Approximate values from a learned model for materials that may not exist.

ML-r2SCAN+D4, from the Fermi surface run on RhBi3 (space group Pnma) finished: mean free-carrier plasma frequency ω_pl = 3.3 eV
ML-r2SCAN+rVV10 run on fcc Au(111)/grossite CaAl4O7(100) junction (remark: this method failed a lab check) finished: separation work = 0.6 J m-2
ML-r2SCAN run on AgIMg26S26 (3 1 -1) surface (space group Cm, #8) finished: surface formation energy = 0.6 J m-2
ML-HSE06+SOC run on interface of InGaP (In fraction 0.5) with Hg0.125Cd0.8125Mg0.0625S0.9375Se0.0625, (001) orientation, at the in-plane lattice constant of InP (remark: this method failed a lab check) finished: VBM of In0.5Ga0.5P relative to Hg0.125Cd0.8125Mg0.0625S0.9375Se0.0625 = 0.9 eV